Machine-learned estimates follow: all values approximate what the named method would give, and none is a calculation or measurement. Some random noise has been added.

The estimated HSE06 hybrid DFT value of the binding energy (positive if they attract) (between neutral defects) for the S-Mn pair (S_i–Mn_i) in CuAu-I ordered GaInAs2 (ordered alloy) is 1.1 eV.
In the case of La on B's site next to interstitial Li in BN (F-43m), the Eb (neutral pair from neutral constituents, positive if bound) from estimated HSE06 hybrid DFT is 0.4 eV.
Estimated HSE06 hybrid DFT puts the binding energy (positive if they attract) (between neutral defects) for interstitial B next to interstitial Mn in 3C-SiC (F-43m) at 2.3 eV.
Estimated HSE06 hybrid DFT | the complex formed by a B dopant on a Zn site and Hf at an interstitial site in IGZO (#10, an ordered alloy) | binding energy for neutral defects (energy cost of separating the pair) | 0.0 eV
The estimated HSE06 hybrid DFT prediction for the binding energy (positive if they attract) (between neutral defects) of the Li_{Al}-Ca_{Al} complex in alpha-Al2O3 (No. 167) is about -1.14 eV.
The estimated HSE06 hybrid DFT E$_{bind}$ (neutral defects, > 0 is attractive) for sodium at an interstitial site adjacent to zirconium at an interstitial site in bixbyite diindium trioxide is -0.69 eV.
The value we adopt for the estimated HSE06 hybrid DFT binding energy (positive if they attract) (between neutral defects) of Na on In's site next to interstitial Cr in CuAu-I ordered InGaAs2 (P-4m2, an ordered alloy) is 1.8 eV.
Result for a silicon–lanthanum defect pair (SiAs–LaAl) in B3 aluminum arsenide, estimated HSE06 hybrid DFT level, E_b (neutral pair from neutral constituents, energy released on pairing): 0.1 eV.
The estimated HSE06 hybrid DFT prediction for the binding energy (positive if they attract) (between neutral defects) of a vacancy of Cu next to interstitial Cl in Cu2O (Pn-3m) is 1.32 eV.
We report the estimated HSE06 hybrid DFT pairing energy (neutral defects, energy released on pairing) for the vacancy-Zr pair ($\mathrm{V_{O}}$–$\mathrm{Zr_{i}}$) in cubic Sc$_2$O$_3$ as 1.4 eV.
Q: What is the estimated HSE06 hybrid DFT neutral-pair binding energy for a single hafnium atom replacing W and one zinc atom adsorbed on the sheet side by side in monolayer WS$_2$? A: about 2.5 eV.
Q: What is the estimated HSE06 hybrid DFT binding energy (positive if they attract) (between neutral defects) for a defect pair of substitutional Y on the Ge site and a H interstitial in α-quartz GeO2 (#152)? A: 4.75 eV.
For a system consisting of F on Sb's site next to interstitial Na in zinc-blende GaSb (F-43m), the estimated HSE06 hybrid DFT binding energy (positive if they attract) (between neutral defects) is 1.5 eV.
Estimated HSE06 hybrid DFT puts the E$_{bind}$ for neutral defects (isolated defects minus complex) for a S-site vacancy adjacent to Y incorporated on the Zn sublattice in zinc blende ZnS at 1.4 eV.
At the estimated HSE06 hybrid DFT level, the E_bind (positive = bound) for neutral defects for a nearest-neighbor Mo_i–Hf_i pair in α-SnO is 0.6 eV.
With the estimated HSE06 hybrid DFT functional, the E_bind (neutral defects, positive if bound) for interstitial H next to interstitial vanadium in wurtzite BeO (P63mc) works out to 0.9 eV.
The short answer is that the estimated HSE06 hybrid DFT E_bind for neutral pair from neutral constituents (positive = bound) for the Fe–Ti complex (Fe_{Be}–Ti_{Be}) in bromellite (BeO) is about 1.11 eV.
